Predictions of a model fitted to DFT for materials that may not exist (not simulated directly).

Within ML-hybrid DFT (HSE06), Ba2Ge(010) surface (Pnma, #62) (from the bulk band edges) is found to have an electron affinity of 1.95 eV.
Within ML-HSE06 with spin–orbit coupling, the junction between GaSb and Al0.125In0.875As0.875P0.125 (substrate: GaAs(001)) is found to have a predicted band gap of the first layer of 0.462 eV.
Within ML-r2SCAN with HSE06 band edges, a Ti dopant on a Ta site in Ag2Ta4O11 (R-3c, #167) (in the growth limit that most favours this defect) (remark: further charges may be stable) is found to have a formation energy E_f of the defect with charge -1 for a Fermi level at the top of the valence band of 2.26 eV.
Within ML-DFT (r2SCAN), Sc2Ru5PdSi2 (P4/mbm, #127) is found to have a bulk modulus of 209 GPa.
Within ML-hybrid DFT (HSE06), KGdO2 (P6_422, #181) is found to have a density ρ of 5.44 g/cm³.
Within ML-DFT (r2SCAN), SrSnAl2S6 (R-3, #148) is found to have a predicted ∂Eg/∂(ln V) of -1.27 eV.
Within ML-r2SCAN+rVV10, fcc Al(111) on a trigonal SrMg2As2(0001) substrate is found to have a minimum distance across the interface d_min of 2.66 Å.
LiCa3IrO6 (Cm) was studied in ML-DFT (r2SCAN), where its VB1–VB2 splitting in the spin channel of the VBM equals 0.053 eV.
BiGd8S4 (I4/m, #87) was studied in ML-DFT (r2SCAN), where its spectral reflectance R(λ) at 650 nm equals 46.6 %.
Within ML-DFT (r2SCAN), Cs3PdH5 (P4/mbm, #127) is found to have an electron polaron effective mass of 2.14 m_0.
Within ML-DFT (r2SCAN), Hf8MnNb3Si8 (I4/mcm, #140) is found to have a VLT (10 nm film) of 25.0 %.
Within ML-r2SCAN+U, Gd2Ni2O5 (Pnma, #62) (300 K) is found to have a lattice thermal conductivity κL for 100 nm grains of 3.05 W m⁻¹ K⁻¹.
Within ML-r2SCAN with spin–orbit coupling, SrYAgTe3 (Cmcm, #63) is found to have a conduction-electron spin splitting of 0.0 meV.
Within ML-r2SCAN+U, Co3Mn2O8 (C2/m) is found to have an elastic stiffness constant C11 of 293 GPa.
cubic Cu3Au(111) on a NaAgO(110) [I4/mmm] substrate was studied in ML-r2SCAN+rVV10, where its interfacial dipole energy equals 2.41 eV.
Within ML-r2SCAN+rVV10, TaCrGe3 (C2/m, #12) is found to have a log-log slope of magnetic moment versus volume of 2.54.